Values estimated by a neural network (not first-principles results)

Crystal, Space group, System, Theory, Remark, Result
RbMgF3, Pm-3m, (100) surface, ML-r²SCAN, -, VBM depth below vacuum 7.12 eV
TaRu contact on Ga2AsP(001), -, -, ML-r²SCAN, -, interfacial energy γ 0.65 J/m²
CaCuIn, Imma, -, ML-r²SCAN, -, shear modulus 34.2 GPa
Y7Sc3Nb3Fe9Ge4, R-3m, -, ML-HSE, -, estimated energy band gap 0.00 eV
Cr2GeO5, Pmmn, -, ML-HSE, -, estimated energy band gap 4.16 eV
Y2ScCuGa3Ge2, Amm2, -, ML-r²SCAN, -, free-carrier plasma frequency 3.58 eV
a-Hf0.82Si0.13Al0.05OxNy (N/(N+O) = 0.5), -, -, ML-r²SCAN, a learned potential made the glass, static relative permittivity 21.6
fcc elemental silver, -, dilute Ca impurity, ML-r²SCAN, -, heat of solution ΔH_sol from the pure element -0.38 eV
C3H5BrN2O, P21/c, -, ML-r²SCAN+rVV10, -, formation energy per atom -0.32 eV atom⁻¹
ZnZrF6, R-3, "(10-14) surface, from the bulk band edges", ML-r²SCAN+U, -, VBM depth below vacuum 10.59 eV
NaBa3RuS6, P21/c, -, ML-r²SCAN+rVV10, -, electron effective mass m* 3.6 m₀
Sr0.5Ca0.5SnO3–SrHfO3 heterointerface grown on SrTiO3(001), -, -, an ML model of a dielectric-dependent hybrid + spin-orbit coupling, this method failed a lab check, VBM of Sr0.5Ca0.5SnO3 relative to SrHfO3 -0.32 eV
Y2Hf7OsAu8Sn9(010) surface, Imm2, -, an ML model of the study of adsorption in HSE06 (starting from r²SCAN's structures), -, HSE06 ΔE_ads(H) -0.72 eV
La3NF3, Cmc21, -, ML-r²SCAN+rVV10, -, formation energy per atom -2.99 eV atom⁻¹
K3BiAs6Se12, P-3, -, ML-r²SCAN, -, estimated energy band gap 1.55 eV
MoNi3 on GaN(10-10), -, -, ML-r²SCAN, -, interfacial energy γ 2.01 J/m²
MgZnTe2(010) surface, Pmn21, -, ML-r²SCAN+rVV10, -, VBM depth below vacuum 5.81 eV
GaTaNb4, C2/m, -, ML-r²SCAN, -, bulk modulus 178 GPa
CrRhCl6, R3, -, ML-HSE06+D3, -, estimated energy band gap 3.06 eV
Zr2VO6(131) surface, Fddd, -, ML-r²SCAN, -, VBM depth below vacuum 4.94 eV
MgHgZn2Se4(102) surface, I-42m, -, ML-r²SCAN, -, VBM depth below vacuum 6.01 eV
P-1 Mg2V2O7(010)/Fd-3m Si(100) junction, -, -, ML-r²SCAN+rVV10 with HSE06 band edges, -, VBM of Mg2V2O7 relative to Si -3.40 eV
a-P25Sb13Se62, -, -, ML-r²SCAN+D3, a learned potential made the glass, E_form -0.13 eV atom⁻¹
Rb3U3Ge2O13, P-62c, -, ML-r²SCAN, -, shear modulus 45.2 GPa
IrFe3/amorphous ZrO2 interface, -, -, ML-r²SCAN, a learned potential made the glass, rigid work of separation 2.31 J/m²
KTaO3/PbHfO3 on Sr0.5Pb0.5TiO3(001), -, -, an ML model of a dielectric-dependent hybrid + spin-orbit coupling, this method failed a lab check, VBM of KTaO3 relative to PbHfO3 -1.03 eV
Ba2VN3, Cmce, C(N) center, ML-r²SCAN with HSE06 band edges, further charges may be stable, ε(1+/0) − Ev 0.44 eV
a-Si0.55Mg0.45OxNy (N/(N+O) = 0.25), -, -, ML-r²SCAN+rVV10, a learned potential made the glass, elastic modulus (E) 125 GPa
BaZr4As6, P2/m, (001) surface, ML-r²SCAN, -, surface energy per unit area 0.58 J/m²
Zr3Ru2Au(111) surface, P4/mmm, -, ML-GGA-PBEsol, -, surface energy per unit area 1.96 J/m²
"a-Y2O3-SiO2-MgO (30.7 mol% Y2O3 and 20.9 mol% MgO, balance SiO2)", -, -, an ML model of a learned potential, -, ρ_mass 3.97 g cm⁻³
ScCo2Si2Ru2, Fm-3m, -, ML-r²SCAN, -, free-carrier plasma frequency 3.59 eV